{"compound": "Mn3SrS4", "space_group": "P3121", "system": "300 K", "method": "ML-DFT-r2SCAN", "off-diagonal contribution to lattice thermal conductivity in percent": 18.1}
{"compound": "K3FeP2O8", "space_group": "C2/c", "system": "300 K", "method": "ML-r²SCAN+U", "off-diagonal contribution to lattice thermal conductivity in percent": 30.6}
{"compound": "ZnAsTe", "space_group": "Pnna", "system": "300 K", "method": "ML-r²SCAN+rVV10", "off-diagonal contribution to lattice thermal conductivity in percent": 2.0}
{"compound": "Ca2CdO3", "space_group": "C2/m", "system": "at 300 K", "method": "ML-DFT-r2SCAN", "off-diagonal contribution to lattice thermal conductivity in percent": 5.5}